Estimated by a model fitted to DFT

Compound; Method; Remark; Work of separation [J/m²]
Pnma Sr3SiO(100) on I-43d Sc4C3(110); ML-predicted r2SCAN+rVV10; -; 1.56
orthorhombic nickel diantimonide (101) on cubic titanium nitride (100); ML-predicted r2SCAN+rVV10; -; 0.96
film of CuZn (110) on Ti-terminated Ti₂AlN (0001); ML-predicted r2SCAN+rVV10; this method has passed no lab check, and failed one on pairs that react; 4.18
tetragonal diplatinum silicide (101) on orthorhombic scandium monosilicide (001); ML-predicted r2SCAN+rVV10; -; 2.87
cubic aluminum antimonide (110) on cubic magnesium silicide (110); ML-predicted r2SCAN+rVV10; -; 1.61
cubic yttrium sesquicarbide (100) on cubic cesium lead chloride (110); ML-predicted r2SCAN+rVV10; this method failed a lab check: work of separation; 1.09
CoAl(110) on Ga2O3(11−20) (corundum structure); ML-predicted r2SCAN+rVV10; this method failed a lab check: a work of adhesion's change between two substrates; 2.02
cubic molybdenum (110) on tetragonal SrZnF₄ (101); ML-predicted r2SCAN+rVV10; this method failed a lab check: work of separation; 1.29
P63/mmc Tb(10-11) on C2/m Lu2Si2O7(010); ML-predicted r2SCAN+rVV10; this method failed a lab check: work of separation; 1.66
cubic HoRh (110) on trigonal nickel ditelluride (0001); ML-predicted r2SCAN+rVV10; -; 2.04
hexagonal nickel arsenide (101̄0) on rhombohedral manganese titanate (0001); ML-predicted r2SCAN+rVV10; this method failed a lab check: work of separation; 0.7
orthorhombic IrGe (001) on hexagonal hafnium diboride (101̄1); ML-predicted r2SCAN+rVV10; -; 3.31
cubic copper (111) on orthorhombic Ru₄Si₃ (010); ML-predicted r2SCAN+rVV10; -; 3.53
orthorhombic RuAl₂ (001) on tetragonal praseodymium oxytelluride (103); ML-predicted r2SCAN+rVV10; -; 1.25
Fm-3m YH2(110) on Pnma BaCO3(101); ML-predicted r2SCAN+rVV10; this method failed a lab check: work of separation; 0.98
trigonal lead metaantimonate (101̄1) on rhombohedral cesium oxide (0001); ML-predicted r2SCAN+rVV10; -; 0.61
Pnma BiCuS2(001) on P-3m1 La2O2S(01-11); ML-predicted r2SCAN+rVV10; -; 0.57
orthorhombic tantalum iridium telluride (001) on hexagonal zinc sulfide (101̄0); ML-predicted r2SCAN+rVV10; this method failed a lab check: work of separation; 0.44
hexagonal molybdenum phosphide (101̄0) on rhombohedral MgPSe₃ (0001); ML-predicted r2SCAN+rVV10; this method failed a lab check: work of separation; 0.35
cubic potassium sulfide (111) on rhombohedral KErTe₂ (0001); ML-predicted r2SCAN+rVV10; -; 0.53
P-6m2 WN(10-10) on Fd-3m ZnRh2O4(110); ML-predicted r2SCAN+rVV10; this method failed a lab check: work of separation; 2.08
cubic ZrRh₃ (110) on tetragonal Ir₃Si (110); ML-predicted r2SCAN+rVV10; -; 4.84
cubic ScNi₂ (100) on tetragonal Ba₂ZrS₄ (101); ML-predicted r2SCAN+rVV10; this method failed a lab check: work of separation; 1.45
hexagonal Ti₂GaC (101̄0) on rhombohedral bismuth (011̄2); ML-predicted r2SCAN+rVV10; -; 1.41
tetragonal Mn₂Au (110) on rhombohedral LaCuO₂ (011̄2); ML-predicted r2SCAN+rVV10; this method failed a lab check: work of separation; 1.18
cubic Ba₃SnO (100) on cubic lithium (100); ML-predicted r2SCAN+rVV10; -; 1.09
I222 Ag2BaSnS4(001) on I4/mmm CaO2(001); ML-predicted r2SCAN+rVV10; -; 0.33
Pt(001) on MoO3(100) (molybdite structure); ML-predicted r2SCAN+rVV10; this method failed a lab check: a work of adhesion's change between two substrates; 0.81
P6/mmm YSi2(10-11) on I4/mmm Ba2ZrO4(001); ML-predicted r2SCAN+rVV10; this method failed a lab check: work of separation; 0.76
tetragonal CuAu (110) on tetragonal zirconium trialuminide (101); ML-predicted r2SCAN+rVV10; -; 3.3
P4/mmm TiAl(001) on P4mm BaTiO3(100); ML-predicted r2SCAN+rVV10; this method failed a lab check: work of separation; 4.09
F-43m ZnTe(100) on Pm-3m BaSnO3(110); ML-predicted r2SCAN+rVV10; -; 0.92